Surrogate-model predictions

At the surrogate HSE06 level, hydrogen in an interstitial position paired with titanium at the hafnium position in ferroelectric orthorhombic hafnium(IV) oxide shows a complex binding energy (Fermi level at the host's own trapped hole's level, positive means attraction) of 0.03 eV. According to ML-estimated HSE06, tungsten at the zirconium position paired with calcium at the zirconium position in baddeleyite (zirconium(IV) oxide) has a complex binding energy (Fermi level at the host's own trapped hole's level, positive means attraction) of 0.37 eV. At the surrogate HSE06 level, Sc on Si's site next to interstitial vanadium (V, which isn't a vacancy) in 4H-SiC in P63mc shows a complex binding energy (($\mathrm{Sc_{Si}}$–$\mathrm{vanadium_{i}}$)[0] formed from $\mathrm{Sc_{Si}}$[1-] + $\mathrm{vanadium_{i}}$[1+], positive means attraction) of 1.18 eV. According to surrogate HSE06, magnesium at the aluminum position paired with boron at the aluminum position in θ-aluminum(III) oxide has a complex binding energy (($\mathrm{B_{Al}}$–$\mathrm{Mg_{Al}}$)[1+] formed from $\mathrm{B_{Al}}$[1+] + $\mathrm{Mg_{Al}}$[0], positive means attraction) of 0.55 eV.